crystal	space group	case	functional	specific surface energy [J/m²]
P11Ag7Si2	Cm	(001) surface	ML-DFT (r2SCAN)	0.67
Sr3Rh2Sb4	C2/m	(110) surface	ML-r2SCAN+rVV10	0.74